Calculated results with some random noise added

approximate DFT-HSE06 gives Co_{i} diffusion in HfO2 in P2_1/c, No. 14 (monoclinic, charge state +2, unpaired electrons: 1) (remark: If the spin changes on the way, to 3 unpaired electrons, the barrier in r2SCAN could be as low as 3.10 eV; If the spin changes on the way, to 3 unpaired electrons, the barrier in HSE06 could be as low as 2.89 eV) a migration energy (Em) parallel to [1 0 1] of 3.67 eV.